ML-HSE gives a native oxygen interstitial in CsPd(BrO2)3 (R3) (remark: further charges may be stable) a transition level above valence band (0/-1) of 1.8 eV. ML-HSE gives fluorine on the oxygen site in barium orthosilicate (Pnma) (remark: further charges may be stable) a transition level above valence band (0/-1) of 5.2 eV. ML-r2SCAN with HSE06 band edges predicts that phosphorus on the sulfur site in Ba2Cu2MoAu4S12 (P2_1/m) (remark: further charges may be stable) has a transition level above valence band (0/-1) of 0.7 eV. ML-r2SCAN with HSE06 band edges gives fluorine on the oxygen site in InTiO3 (P-31m) (remark: further charges may be stable) a transition level above valence band (0/-1) of 2.9 eV. ML-r2SCAN+rVV10 with HSE06 band edges gives arsenic on the phosphorus site in CdSbP (C2) (remark: further charges may be stable) a transition level above valence band (0/-1) of 1.0 eV. ML-HSE predicts that silicon on the zirconium site in AgInZrS4 (Imma) (remark: further charges may be stable) has a transition level above valence band (0/-1) of 1.6 eV. ML-HSE gives Cl on O's site in Au2O3 (Fdd2) (remark: further charges may be stable) a transition level above valence band (0/-1) of 2.1 eV. ML-HSE predicts that antisite nitrogen on the tungsten sublattice in AcWN3 (R3m) (remark: further charges may be stable) has a transition level above valence band (0/-1) of 0.9 eV. ML-r2SCAN with HSE06 band edges gives Ag vacancy in Sr5Zn4In2Ag2Se4S9 (P-1) (remark: further charges may be stable) a transition level above valence band (0/-1) of 0.3 eV. ML-HSE gives antisite arsenic on the cobalt sublattice in Nb4Co5As5 (I-4) (remark: further charges may be stable) a transition level above valence band (0/-1) of 1.6 eV. ML-HSE gives cobalt on the zinc site in Zn2Ge2AsP3 (C2) (remark: further charges may be stable) a transition level above valence band (0/-1) of 1.2 eV. ML-HSE predicts that fluorine on the sulfur site in Li3NbSe2S2 (Cmm2) (remark: further charges may be stable) has a transition level above valence band (0/-1) of 3.0 eV. ML-HSE gives interstitial C in Si2Sn3C5 (Cc) (remark: further charges may be stable) a transition level above valence band (0/-1) of 1.6 eV. ML-HSE gives fluorine on the sulfur site in calcium thiogallate (Fddd) (remark: further charges may be stable) a transition level above valence band (0/-1) of 2.6 eV. ML-HSE predicts that arsenic on the selenium site in gallium selenide (R3m) (remark: further charges may be stable) has a transition level above valence band (0/-1) of 0.1 eV. ML-r2SCAN with HSE06 band edges predicts that germanium on the silicon site in ReAlSi (Cmcm) (remark: further charges may be stable) has a transition level above valence band (0/-1) of 0.9 eV.